These calculated values have been blurred a little, so none is exact

| Formula | System | Theory | Result |
|---|---|---|---|
| monoclinic HfO₂ | lanthanum incorporated on the hafnium sublattice next to copper at an interstitial site (La_Hf–Cuᵢ) | approximate HSE06 | E_b (positive means attraction) for neutral defects 5.23 eV |
| theta-Al₂O₃ | nitrogen incorporated on the oxygen sublattice next to hydrogen at an interstitial site (N_O–Hᵢ) | approximate HSE06 | ε(+2/0) − E_v 0.78 eV |